Within ML-r2SCAN with HSE06 band edges, O vacancy in BaGa2O4 [Pnma] (in the growth that favours it most) (remark: further charges may be stable) is found to have a ΔHf (EF = E_VBM + Eg/2) of -0.3 eV.

Within ML-r2SCAN with HSE06 band edges, Nb at the Ga position (Nb_{Ga}) in Ga₄SiO₈ [C2/m, No. 12] (in the growth that favours it most) (remark: further charges may be stable) is found to have a ΔHf (EF = E_VBM + Eg/2) of 0.1 eV.

P at the O position (P_{O}) in silver metavanadate (AgVO₃) [Cm, No. 8] was studied in an ML model of the study of a defect (r2SCAN, against HSE06's band edges) (remark: further charges may be stable), where its mid-gap defect formation energy in the most favourable chemical-potential limit equals 6.8 eV.

Cr at the Zn position (Cr_{Zn}) in BeZn₃Te₄ [P4̄3m, No. 215] (in the growth that favours it most) was studied in ML-r2SCAN+rVV10 with HSE06 band edges (remark: further charges may be stable), where its ΔHf (EF = E_VBM + Eg/2) equals 0.9 eV.